Machine-learning estimates, not calculations

Calculations on Ni3Si(100)/ErMg(100) with surrogate r2SCAN+rVV10 yield a work of separation of 3.9 J/m².

With surrogate r2SCAN+rVV10, we obtain for NbPd3(001)/ScPt3(100) a work of separation of 6 J/m².

Calculations on Hf3Al3C5(0001)/OsP2(010) with surrogate r2SCAN+rVV10 (remark: this method failed a lab check: work of separation) yield a work of separation of 2.76 J/m².

Calculations on SrTiO3(100)/TiO2(101) [P42/mnm] with surrogate r2SCAN+rVV10 yield a work of separation of 1.63 J/m².

Calculations on TaN(11-20) [P-6m2]/ThN(100) with surrogate r2SCAN+rVV10 yield a work of separation of 2.46 J/m².

With surrogate r2SCAN+rVV10, we obtain for ScGe(010)/Xe(111) (remark: this method failed a lab check: work of separation) a work of separation of 0.18 J/m².

Calculations on BaMoO3(100)/CuAl(10-1) with surrogate r2SCAN+rVV10 yield a work of separation of 1.99 J/m².

With surrogate r2SCAN+rVV10, we obtain for Pb2ZrTiO6(100) [perovskite (110)]/BaO(100) a work of separation of 0.96 J/m².

Calculations on K2S3(100)/LuNbO4(110) with surrogate r2SCAN+rVV10 yield a work of separation of 0.68 J/m².

Calculations on Na(110) bonded to LaGaO3(100) with surrogate r2SCAN+rVV10 (remark: this method failed a lab check: a work of adhesion's change between two substrates) yield a work of separation of 0.92 J/m².

With surrogate r2SCAN+rVV10, we obtain for CrB4(001)/InGaN2(110) [wurtzite (10-10)] (remark: this method failed a lab check: work of separation) a work of separation of 2.78 J/m².

Calculations on P-6m2 NbN(10-10) on Pm-3m LaAlO3(110) with surrogate r2SCAN+rVV10 (remark: this method failed a lab check: work of separation) yield a work of separation of 1.6 J/m².

With surrogate r2SCAN+rVV10, we obtain for RuAl(110)/Ti5Se4(100) a work of separation of 1.85 J/m².

Calculations on TmTl(111)/CsH(100) with surrogate r2SCAN+rVV10 (remark: this method failed a lab check: work of separation) yield a work of separation of 0.77 J/m².

Calculations on WP2(111)/Pt2Si3(10-10) with surrogate r2SCAN+rVV10 yield a work of separation of 2.22 J/m².

Calculations on TbAs(100)/cubic LaAlO3(110) with surrogate r2SCAN+rVV10 (remark: this method failed a lab check: work of separation) yield a work of separation of 0.94 J/m².